| formula | space group | method | remark | result |
|---|---|---|---|---|
| orthorhombic LaYO₃(100)/α-B₆O(01-12) heterostructure | - | ML-r2SCAN+rVV10 with HSE06 band edges | - | valence band step from the substrate to the film -2.20 eV |
| amorphous SiScLaOxNy (Si:Sc:La = 80:14:6, O:N = 77:23) | - | an ML model of a learned potential | - | mass density (ρ) 2.90 g/cm^3 |
| Ca4MgSi4B14 | R3 | ML-DFT-r2SCAN | - | αV/3 at 300 K 6.7 ppm/°C |
| amorphous P₀.₆₇Zr₀.₂₇Zn₀.₀₆O₂.₂₇₅ | - | ML-DFT-r2SCAN | a learned potential made the glass | static dielectric constant 7.7 |
| half-Heusler LiAlGe | - | ML-DFT-r2SCAN | - | Tr(κL)/3 of the isotopically pure material at 300 K (BTE, r2SCAN functional) 19.9 W/mK |
| amorphous Sb₁₇Se₅₃Si₃₀ | - | ML-DFT-r2SCAN | a learned potential made the glass | static dielectric constant 9.5 |
| CaB₂C(0001) surface | #166 | ML-DFT-PBEsol | - | specific surface energy 1.45 J m-2 |
| pyrochlore La₂Zr₂O₇(110)/orthorhombic BeSiN₂(010) heterostructure | - | ML-r2SCAN+rVV10 with HSE06 band edges | - | valence band step from the substrate to the film -0.69 eV |